These calculated values have been blurred a little, so none is exact

Formula, Space group, System, Theory, Remark, Result
monoclinic HfO2, P21/c, Sc–Nb defect pair (ScHf–NbHf), approximate HSE06 hybrid DFT, -, binding energy (positive if they attract) (Nb_Hf(+1) + Sc_Hf(-1) → Nb_Hf–Sc_Hf(0)) 0.2 eV
β-Ga2O3, -, Mg–Ca defect pair (MgGa–CaGa), approximate HSE06 hybrid DFT, the host may rearrange around Ca_Ga–Mg_Ga(+1), binding energy (positive if they attract) (Fermi level at the host's own trapped hole's level) 0.34 eV
wurtzite GaN, P63mc, In on Ga's site next to a vacancy of N, approximate HSE06 hybrid DFT, -, binding energy (positive if they attract) (between neutral defects) 0.65 eV
AlN, -, Si–Sc defect pair (SiAl–ScAl), approximate HSE06 hybrid DFT, -, binding energy (positive if they attract) (Sc_Al(0) + Si_Al(-1) → Sc_Al–Si_Al(-1)) 0.14 eV
theta-Al2O3, -, vacancy–Ga defect pair (VAl–GaAl), approximate HSE06 hybrid DFT, Ga_Al–v_Al(-3) may not be converged; v_Al(-3) may not be converged, binding energy (positive if they attract) (Fermi level at the conduction band's bottom) 0.06 eV
4H-SiC, -, vacancy–As defect pair (VC–AsSi), approximate HSE06 hybrid DFT, -, binding energy (positive if they attract) (As_Si(+1) + v_C(+2) → As_Si–v_C(+3)) -0.61 eV